# Properties predicted by machine learning for known or invented materials

[ML-r2SCAN] Y₃ThSb₂ (P4̄m2, #115): heat of formation = -0.9 eV atom⁻¹
[ML-r2SCAN] YCo2SiC (Cmcm): heat of formation = -0.5 eV atom⁻¹
[ML-r2SCAN] Sr2Mg25Al2Zn2Ni10 (P4/mbm): estimated E_gap = 0.0 eV
[ML-GW (G0W0@r2SCAN)] NaSmSn₂ (P2₁2₁2₁, #19) (remark: 4f levels left out): estimated E_gap = 0.7 eV